Surrogate-model predictions for known or invented materials (not simulated directly):

We ran ML-r²SCAN with hybrid band edges on amorphous Mg0.7Al0.3O1.15 on monolayer MoSe2 (remark: a learned potential made the glass; this method failed a lab check) and found that its conduction band offset of Mg$_{0.7}$Al$_{0.3}$O$_{1.15}$ with respect to MoSe$_2$ is 2.55 eV.

When the Sc$_3$RuC$_4$/3C-SiC (110) contact is calculated with ML-r²SCAN with HSE06 band edges (remark: this method failed a lab check), the electron Schottky barrier is 0.46 eV.

When TiSe in Pnma is calculated with ML-r²SCAN, the estimated VBM–CBM gap is 0.00 eV.

We ran ML-r²SCAN on WN on ZnO(0001) and found that its interfacial energy is -1.50 J m-2.

When RbLi4ScGeS6 in P-1, triclinic is calculated with ML-r²SCAN, the compression modulus is 33.3 GPa.

We ran ML-r²SCAN+U on SrAlCr2O8 in P4122 and found that its effective mass (holes) is 12.4 m₀.

When Dion–Jacobson RbLaTa$_2$O$_7$ is calculated with ML-G0W0 with spin-orbit coupling, the estimated VBM–CBM gap is 4.30 eV.

When β-Al$_{1.25}$Ga$_{0.75}$O$_3$/β-Al$_{0.5}$In$_{0.25}$Ga$_{1.25}$O$_3$ on a (010) β-Al$_{0.75}$Ga$_{1.25}$O$_3$ substrate is calculated with an ML model of a dielectric-dependent hybrid + SOC (remark: this method failed a lab check), the valence band offset of β-Al$_{1.25}$Ga$_{0.75}$O$_3$ with respect to β-Al$_{0.5}$In$_{0.25}$Ga$_{1.25}$O$_3$ is -0.20 eV.

When Fe$_3$B$_3$AsP$_4$ in F$\bar{4}$3m is calculated with ML-r²SCAN, the estimated VBM–CBM gap is 0.00 eV.

We ran ML-r²SCAN+rVV10 on non-crystalline Hf$_{19.8}$La$_{14.7}$Sc$_{8.6}$O$_{21.6}$N$_{35.3}$ (remark: a learned potential made the glass) and found that its energy of formation is -2.45 eV atom⁻¹.

When Mg$_5$CoHgTe$_5$S$_2$ in P1 (at 300 K) is calculated with ML-r²SCAN+rVV10, the lattice thermal conductivity without isotope scattering is 2.25 W/mK.

When Ca2In4IrSi in P-3m1 is calculated with ML-HSE, the estimated VBM–CBM gap is 0.00 eV.